compound; space group; system; method; remark; result
two-layer MnCl2 slab; -; -; ML-r²SCAN+rVV10; this method failed a lab check; work of separation W_sep 0.19 J/m^2
aluminum(100) contact to monolayer hafnium diselenide; -; -; ML-r²SCAN+rVV10 with HSE06 band edges; this method failed a lab check; Schottky barrier to the conduction band 0.3 eV
monoclinic yttrium oxyorthogermanate; #9; -; ML-r2SCAN meta-GGA; -; κ_L (avg., isotopically pure, 300 K, r2SCAN-BTE) 3 W m⁻¹ K⁻¹
orthorhombic indium titanate; #62; aluminum atom occupying a titanium lattice site (AlTi), growth conditions most conducive to defect formation; ML-r²SCAN with HSE06 band edges; further charges may be stable; formation energy (E_F = E_g/2) 0.9 eV
monoclinic In4Se3SCl4; #11; -; ML-DD-RSH-CAM with spin-orbit coupling; -; predicted band gap 3.0 eV
LaRh2/germanium(110) interface; -; -; ML-r2SCAN meta-GGA; -; interfacial energy σ -0.3 J/m^2
triclinic Y16SeMo15O48; #2; -; ML-r²SCAN+U; -; bulk modulus B 187 GPa
TiCu/InAlP2(110) interface; -; -; ML-r2SCAN meta-GGA; -; interfacial energy σ -0.4 J/m^2
MoPt2Si3 on diamond(110); -; -; ML-r2SCAN meta-GGA; -; interfacial energy σ 3.8 J/m^2
(001) tetragonal Bi2Tc4Nb6Ba surface; #123; -; ML-r2SCAN meta-GGA; -; vacuum work function 1.7 eV
La7Pd5; C2/m; -; ML-r2SCAN meta-GGA; -; resistivity ρ at 300 K 138 micro-ohm cm
YNi3/boron phosphide (001) interface; -; -; ML-r2SCAN meta-GGA; -; interfacial energy σ 0.4 J/m^2
trigonal CoReB3Os9; #164; -; ML-r2SCAN meta-GGA; -; shear elastic modulus 217 GPa
Cs5V2Se6; R3; -; ML-r2SCAN meta-GGA; -; optical permittivity ε_opt 4.2
monoclinic TlAgCsBr3; #4; -; ML-r²SCAN+rVV10; -; conduction-band effective mass 0.7 m_0
Ag3Ga2ScSe6; I-4; -; ML-r2SCAN meta-GGA; -; total (electronic + ionic) dielectric constant 10